formula	symmetry	functional	remark	pressure coefficient of the band gap dE_g/dP [meV/GPa]
Rb3Sb2AsF18	P-1, No. 2	ML-r2SCAN	-	-27
RbB21H18	C2, No. 5	ML-r2SCAN	-	-67
Ag4K5(BO3)3	C2/c, No. 15	ML-r2SCAN	-	41
BaYAuTeO2	Cmcm, No. 63	ML-r²SCAN+rVV10	-	33
Sr5MnTe6	C2/m, No. 12	ML-r²SCAN+rVV10	-	-75
LiNdO2	R-3m, No. 166	ML-r2SCAN	4f levels left out	-11
La2Ga3BiO9	Cmmm, No. 65	ML-r²SCAN+U	-	11
C7H4AgNO2Se2	P2_1/c, No. 14	ML-r²SCAN+rVV10	-	-102
Sr4Fe4CuAg3O12	Cm, No. 8	ML-r²SCAN+U+rVV10	-	-2
Ba3Al2SnO8	P-3m1, No. 164	ML-r2SCAN	-	73
In2Cu3RhF15	P4/nnc, No. 126	ML-r²SCAN+U	-	3
C18H20Cl6O2Pb2	P-1	ML-r²SCAN+rVV10	-	-44